Estimates for ideal, clean interfaces

Fe(111)/LiTl(111) was studied in estimated r2SCAN+rVV10, where its separation work equals 2.2 J/m2. Si3Ge(210) [diamond structure (310)]/HgF2(100) was studied in estimated r2SCAN+rVV10, where its separation work equals 3.16 J/m2. Within estimated r2SCAN+rVV10, P63/mmc CuS(0001) on P4/mbm Mo3B2(110) is found to have a separation work of 3.85 J/m2. P4/mmm MnIr(101) on Fm-3m Cu(100) was studied in estimated r2SCAN+rVV10, where its separation work equals 3.45 J/m2. Within estimated r2SCAN+rVV10, K(100)/LuS(100) is found to have a separation work of 0.34 J/m2. P6/mmm TiB2(0001) on R-3m Tl2O(0001) was studied in estimated r2SCAN+rVV10 (remark: this method failed a lab check: work of separation), where its separation work equals 1.76 J/m2. Within estimated r2SCAN+rVV10, Na(111)/Pb(111) is found to have a separation work of 0.74 J/m2. Cu(100)/IrO2(110) was studied in estimated r2SCAN+rVV10, where its separation work equals 2.52 J/m2.